Estimates for ideal, clean interfaces

Formula; Functional; Work of separation [J/m²]
Fm-3m potassium sulfide (110)/Cmc2_1 barium magnesium fluoride (010) stack; ML-r2SCAN+rVV10; 0.49